Values estimated by a neural network.

Within ML-DFT-HSE06, Be incorporated on the B sublattice in AgBO₂ (Cc) (remark: further charges may be stable) is found to have a trap level Et − Ev (-/0) of 0.32 eV.
Within ML-DD-RSH-CAM, Ni incorporated on the Ge sublattice in Na₄GeO₄ (P1̄) (remark: further charges may be stable) is found to have a trap level Et − Ev (-/0) of 3.71 eV.
I incorporated on the Te sublattice in YBi₃Te₆ (P2₁/m) was studied in ML-r2SCAN+rVV10 with HSE06 band edges (remark: further charges may be stable), where its trap level Et − Ev (-/0) equals 1.04 eV.
Within ML-r2SCAN+rVV10 with HSE06 band edges, Sr on Au's site in Tl3IrRhAuS6 (P21/m) (remark: further charges may be stable) is found to have a trap level Et − Ev (-/0) of 0.45 eV.
N incorporated on the Te sublattice in Cu₂InAlTe₄ (I4̄2m) was studied in ML-DD-RSH-CAM (remark: further charges may be stable), where its trap level Et − Ev (-/0) equals 0.06 eV.
Within ML-r2SCAN with HSE06 band edges, Tb incorporated on the O sublattice in SmOF (R3̄m) (remark: further charges may be stable; 4f levels left out) is found to have a trap level Et − Ev (-/0) of 5.18 eV.
Within ML-DFT-HSE06, a vacant S site in Ag₅AlS₄ (Pc) (remark: further charges may be stable) is found to have a trap level Et − Ev (-/0) of 1.62 eV.
Within ML-DFT-HSE06, Rh incorporated on the Si sublattice in Ba₂SiO₄ (P2₁/c) (remark: further charges may be stable) is found to have a trap level Et − Ev (-/0) of 2.89 eV.
N on S's site in Li2AgNbS4 (Pmn21) was studied in ML-DFT-HSE06 (remark: further charges may be stable), where its trap level Et − Ev (-/0) equals 0.75 eV.
Within ML-r2SCAN+rVV10 with HSE06 band edges, P incorporated on the S sublattice in NbS₄ (C2/c) (remark: further charges may be stable) is found to have a trap level Et − Ev (-/0) of 0.71 eV.
Within ML-DFT-HSE06, C incorporated on the O sublattice in In(NO₃)₃ (Cc) (remark: further charges may be stable) is found to have a trap level Et − Ev (-/0) of 3.86 eV.
Al incorporated on the Ti sublattice in TiO₂ (Pbcn) was studied in ML-DD-RSH-CAM (remark: further charges may be stable), where its trap level Et − Ev (-/0) equals 1.27 eV.
Within ML-r2SCAN+rVV10 with HSE06 band edges, Li incorporated on the Hg sublattice in Mg₃HgSe₄ (P4̄3m) (remark: further charges may be stable) is found to have a trap level Et − Ev (-/0) of 0.63 eV.
Within ML-r2SCAN+rVV10 with HSE06 band edges, C incorporated on the P sublattice in AgIn₃P₂Se₂ (P4̄m2) (remark: further charges may be stable) is found to have a trap level Et − Ev (-/0) of 0.05 eV.
A native H interstitial in SrH₂S₂ (I4₁/amd) was studied in ML-DFT-HSE06 (remark: further charges may be stable), where its trap level Et − Ev (-/0) equals 2.48 eV.
Within ML-DD-RSH-CAM, Sb incorporated on the Se sublattice in Cs₂Se₂ (P6̄2m) (remark: further charges may be stable) is found to have a trap level Et − Ev (-/0) of 2.63 eV.